Estimates for ideal, clean interfaces

Within ML-predicted r²SCAN+rVV10, Hf2Ge(101)/AuZn(100) is found to have an ideal work of separation (W_sep) of 3.1 J/m².
LaH2(111)/CoSn(10-10) was studied in ML-predicted r²SCAN+rVV10, where its ideal work of separation (W_sep) equals 2 J/m².
the NaTaO3(010)/Ir(111) interface was studied in ML-predicted r²SCAN+rVV10 (remark: this method failed a lab check: a work of adhesion's change between two substrates), where its separation work equals 0.8 J/m².
V2GaC(0001)/PbSb2O6(11-20) was studied in ML-predicted r²SCAN+rVV10 (remark: this method failed a lab check: work of separation), where its ideal work of separation (W_sep) equals 4.4 J/m².
Sb2S3(100)/CrSBr(001) was studied in ML-predicted r²SCAN+rVV10, where its ideal work of separation (W_sep) equals 0.2 J/m².
CoSn(0001)/SrGeTeO6(0001) was studied in ML-predicted r²SCAN+rVV10 (remark: this method failed a lab check: work of separation), where its ideal work of separation (W_sep) equals 0.6 J/m².
Pnma Nb2C(100) on Fm-3m Ac(100) was studied in ML-predicted r²SCAN+rVV10, where its ideal work of separation (W_sep) equals 2.4 J/m².
LuS(100)/TiGa3(001) was studied in ML-predicted r²SCAN+rVV10, where its ideal work of separation (W_sep) equals 2.5 J/m².
Within ML-predicted r²SCAN+rVV10, Re(0001) on Ta2C(0001) (anti-CdI2 structure) (remark: this method has passed no lab check, and failed one on pairs that react) is found to have a separation work of 5.8 J/m².
As(0001)/TiRe(111) was studied in ML-predicted r²SCAN+rVV10, where its ideal work of separation (W_sep) equals 3.5 J/m².
C2/m NiPS3(001) on P3121 GeO2(10-10) was studied in ML-predicted r²SCAN+rVV10, where its ideal work of separation (W_sep) equals 0.3 J/m².
Within ML-predicted r²SCAN+rVV10, ErAs(100)/KH(110) (remark: this method failed a lab check: work of separation) is found to have an ideal work of separation (W_sep) of 0.6 J/m².
Within ML-predicted r²SCAN+rVV10, Zr3Al3C5(0001)/KH(100) (remark: this method failed a lab check: work of separation) is found to have an ideal work of separation (W_sep) of 0.8 J/m².
Zr2Si(211)/MoP(10-11) was studied in ML-predicted r²SCAN+rVV10, where its ideal work of separation (W_sep) equals 3.7 J/m².
Within ML-predicted r²SCAN+rVV10, Ir(100)/Pt6Si5(001) is found to have an ideal work of separation (W_sep) of 5.1 J/m².
TaTe2(20-1)/Sb2Te(0001) was studied in ML-predicted r²SCAN+rVV10, where its ideal work of separation (W_sep) equals 0.3 J/m².